Machine-learning estimates, not calculations

[ML-estimated r²SCAN+rVV10] Cmcm ScGe2(010) on P63mc GaN(11-20) (remark: this method failed a lab check: work of separation): work of interfacial separation = 3.08 J m⁻²
[ML-estimated r²SCAN+rVV10] PdSb2(110) on NbC(100): work of interfacial separation = 1.45 J m⁻²